Estimates for ideal, clean interfaces

Nb3B4(001) (Immm)/YScO3(001) (Pnma) stack / ML-predicted r2SCAN+rVV10 (remark: this method failed a lab check: work of separation) / work of separation: 2.51 J/m²